These calculated values have been blurred a little, so none is exact

HfO₂ in Pca2₁, N-Ta pair (N_O–Ta_Hf) | approximate HSE06 (remark: some electrons of N_O–Ta_Hf(-4) may be the host's own; some electrons of N_O–Ta_Hf(-5) may be the host's own; N_O–Ta_Hf(-5) may not be converged) | transition level above valence band (-4/-5): 5.79 eV
cubic Y₂O₃, native O interstitial (Oᵢ) | approximate HSE06 | transition level above valence band (+2/+1): 0.21 eV
α-Al2O3 in R-3c, La on Al's site next to a vacancy of O | approximate HSE06 | transition level above valence band (+2/+1): 4.04 eV
4H-SiC, Al-O pair (Al_Si–Oᵢ) | approximate HSE06 | transition level above valence band (+1/0): 0.42 eV